Estimated by a model fitted to DFT

1. BaO2 (110) [I4/mmm]/CuAlS2 (101) [I-42d]: ML-estimated r2SCAN+rVV10 work of separation 0.73 J/m²
2. Fm-3m CaF2(111) on Pnma SrCaSn(001): ML-estimated r2SCAN+rVV10 work of separation 0.46 J/m²
3. P63/mmc ZrNi3(0001) on Pa-3 PdSb2(111): ML-estimated r2SCAN+rVV10 work of separation 3.02 J/m²
4. FePt (100) [P4/mmm]/Nb3Au (110) [Pm-3n]: ML-estimated r2SCAN+rVV10 work of separation 5.46 J/m²
5. TiAl (101) in contact with YB-terminated YB2 (11−21): ML-estimated r2SCAN+rVV10 (remark: this method has passed no lab check, and failed one on pairs that react) work of separation 3.25 J/m²
6. SrPd2 (111) [Fd-3m]/BP (111)B [F-43m]: ML-estimated r2SCAN+rVV10 (remark: this method failed a lab check: work of separation) work of separation 2.21 J/m²
7. KLaTe2 (10-11) [R-3m]/Ca4As2O (101) [I4/mmm]: ML-estimated r2SCAN+rVV10 work of separation 1.08 J/m²
8. NdCd (110) [Pm-3m]/CoSi2 (111) [Fm-3m]: ML-estimated r2SCAN+rVV10 work of separation 2.75 J/m²
9. Ru (0001) [P6_3/mmc]/ZnAs (001) [Pbca]: ML-estimated r2SCAN+rVV10 (remark: this method failed a lab check: work of separation) work of separation 2.77 J/m²
10. P21/c Ca3WO6(001) on I4/mmm Rb2HgO2(001): ML-estimated r2SCAN+rVV10 work of separation 0.97 J/m²
11. IrO2 (110) [P4_2/mnm]/ZrSe3 (001) [P2_1/m]: ML-estimated r2SCAN+rVV10 (remark: this method failed a lab check: work of separation) work of separation 0.71 J/m²
12. Zr (0001) [P6_3/mmc]/AuSn4 (010) [Ccce]: ML-estimated r2SCAN+rVV10 work of separation 2.81 J/m²
13. Mo5Ge3 (100) [I4/mcm]/Pb (100) [Fm-3m]: ML-estimated r2SCAN+rVV10 work of separation 1.62 J/m²
14. Nb (111) [Im-3m]/PaAs (100) [Fm-3m]: ML-estimated r2SCAN+rVV10 work of separation 2.91 J/m²
15. NiSb (10-11) [P6_3/mmc]/KBr (110) [Fm-3m]: ML-estimated r2SCAN+rVV10 (remark: this method failed a lab check: work of separation) work of separation 0.63 J/m²
16. AuSn4 (010) [Ccce]/V3B4 (001) [Immm]: ML-estimated r2SCAN+rVV10 work of separation 3.1 J/m²
17. LiPd (10-11) [P-6m2]/RuAl (111) [Pm-3m]: ML-estimated r2SCAN+rVV10 work of separation 3.12 J/m²
18. Pm-3m LaPb3(110) on P63/mmc Zr(10-10): ML-estimated r2SCAN+rVV10 work of separation 2.32 J/m²
19. Ir(111) on Ga2O3(100) (β-gallia structure): ML-estimated r2SCAN+rVV10 (remark: this method failed a lab check: a work of adhesion's change between two substrates) work of separation 0.9 J/m²
20. Hf5Te4 (110) [I4/m]/InSe (0001) [P6_3/mmc]: ML-estimated r2SCAN+rVV10 (remark: this method failed a lab check: work of separation) work of separation 0.53 J/m²
21. Pt (111) [Fm-3m]/NiGe (011) [Pnma]: ML-estimated r2SCAN+rVV10 work of separation 3.48 J/m²
22. BaPd (010) [Cmcm]/ThRh3 (110) [Pm-3m]: ML-estimated r2SCAN+rVV10 work of separation 2.13 J/m²
23. Pt2Si3 (10-10) [P6_3/mmc]/CaS (100) [Fm-3m]: ML-estimated r2SCAN+rVV10 (remark: this method failed a lab check: work of separation) work of separation 0.83 J/m²
24. Ce(001) on PbWO4(001) (scheelite structure): ML-estimated r2SCAN+rVV10 (remark: this method failed a lab check: a work of adhesion's change between two substrates) work of separation 1.76 J/m²
25. K2PtCl4 (111) [P4/mmm]/Pr2O2S (01-11) [P-3m1]: ML-estimated r2SCAN+rVV10 work of separation 0.67 J/m²
26. Bi4Se3 (0001) [R-3m]/C (111) [Fd-3m]: ML-estimated r2SCAN+rVV10 (remark: this method failed a lab check: work of separation) work of separation 1.75 J/m²
27. LuMg (111) [Pm-3m]/BaF2 (111) [Fm-3m]: ML-estimated r2SCAN+rVV10 (remark: this method failed a lab check: work of separation) work of separation 1.11 J/m²
28. Pm-3m PrCd(111) on P42/nmc ZrO2(001): ML-estimated r2SCAN+rVV10 (remark: this method failed a lab check: work of separation) work of separation 1.34 J/m²
29. K (110) [Im-3m]/Pt3Ge2 (100) [Pnma]: ML-estimated r2SCAN+rVV10 work of separation 1.48 J/m²
30. Fd-3m LaNi2(100) on Pm-3m YZn(100): ML-estimated r2SCAN+rVV10 work of separation 2.83 J/m²
31. Os (0001) in contact with SrHfO3 (001): ML-estimated r2SCAN+rVV10 (remark: this method failed a lab check: a work of adhesion's change between two substrates) work of separation 1.47 J/m²
32. BP (110) [F-43m]/SrTa2O6 (100) [Pnma]: ML-estimated r2SCAN+rVV10 work of separation 1.21 J/m²